formula & space group & method & predicted band gap [eV] \\
\hline
YSnMo₃AsP₃ & P4/mmm, no. 123 & ML-HSE06 & 0.00 \\
Al₂Si₇C₇N₂ & P3m1, no. 156 & ML-HSE06 & 2.14 \\
Si₂Pd₂PtPbS₇ & P31m, no. 157 & ML-GW (G0W0@r2SCAN) & 1.67 \\
C₁₅H₁₁BrF₃NO₂S & P2₁, no. 4 & ML-HSE06 & 4.51 \\
Zn4CN5 & I-4 & ML-HSE06 & 0.00 \\
InS & P63/mmc & ML-GW (G0W0@r2SCAN) & 1.94 \\
LiNbVAl & F4̄3m, no. 216 & ML-HSE06 & 0.00 \\
SnCr₂S₄ & Imma, no. 74 & ML-HSE06 & 0.00 \\